Rough figures, taken from calculations and perturbed at random

| Crystal | Space group | System | Method | Remark | Result |
|---|---|---|---|---|---|
| cubic diamond (C) | - | substitutional N neighboring substitutional Be | approximate hybrid DFT (HSE06) | - | binding energy of the complex ((Be_C-N_C)⁺ formed from Be_C⁰ + N_C⁺, energy released on pairing) 2.29 eV |
| beta-Ga2O3 | C2/m | F on O's site next to N on O's site | approximate hybrid DFT (HSE06) | - | binding energy of the complex (neutral pair from neutral constituents, energy released on pairing) 2.45 eV |
| alpha-quartz SiO₂ | - | O-site N neighboring Si-site Mg | approximate hybrid DFT (HSE06) | Mg_Si–N_O can rearrange into a lower defect; the host may rearrange around Mg_Si(+1); a lower state of Mg_Si(+1) may be missing | binding energy of the complex (Fermi level at the valence band maximum, energy released on pairing) 4.85 eV |
| alpha-quartz GeO₂ | - | Ge-site Hf neighboring Ge-site Hf | approximate hybrid DFT (HSE06) | - | binding energy of the complex ((Hf_Ge-Hf_Ge)⁰ formed from Hf_Ge⁰ + Hf_Ge⁰, energy released on pairing) -0.21 eV |